Estimates for ideal, clean interfaces

| Compound | Theory | Remark | Result |
|---|---|---|---|
| SrP(10-10) on Li2Se(110) | estimated r2SCAN+rVV10 | - | separation work 0.9 J/m² |
| SnTe(100) on NaRhO2(10-14) | estimated r2SCAN+rVV10 | - | separation work 1 J/m² |
| P63/mmc Cr2AlC(0001) on Fm-3m ScAs(100) | estimated r2SCAN+rVV10 | - | separation work 3 J/m² |
| Bi2Ru2O7(111) on ZrSiSe(001) | estimated r2SCAN+rVV10 | - | separation work 0.5 J/m² |
| Ir(111) in contact with WSi2(101) | estimated r2SCAN+rVV10 | this method has passed no lab check, and failed one on pairs that react | ideal work of separation (W_sep) 4.5 J/m² |
| LuS(100) on RbF(100) | estimated r2SCAN+rVV10 | this method failed a lab check: work of separation | separation work 1 J/m² |
| Ag(111) in contact with LaPO4(001) | estimated r2SCAN+rVV10 | this method failed a lab check: a work of adhesion's change between two substrates | ideal work of separation (W_sep) 0.6 J/m² |
| NiSb2(010) on ZnSiN2(100) | estimated r2SCAN+rVV10 | this method failed a lab check: work of separation | separation work 1.1 J/m² |
| P4/mmm FePt(001) on C2/m TaSb2(20-1) | estimated r2SCAN+rVV10 | - | separation work 3.1 J/m² |
| Nb3Se4(10-10) on RhSi(100) | estimated r2SCAN+rVV10 | - | separation work 1.6 J/m² |
| TiSi2(010) (Cmcm) on InF3(10-14) | estimated r2SCAN+rVV10 | this method failed a lab check: work of separation | separation work 2.1 J/m² |
| NbAs(101) on rhombohedral GeTe(11-20) | estimated r2SCAN+rVV10 | this method failed a lab check: work of separation | separation work 1.4 J/m² |